# Surrogate-model predictions for known or invented materials (not first-principles results)

Calculations on Bi2Br2CdMnSe4 [C2/m] with ML-DFT (r2SCAN) yield an electron band mass of 0.30 m_0.

Calculations on C4H4ClN3 [P21/c] with ML-r2SCAN+rVV10 yield an electron band mass of 4.9 m_0.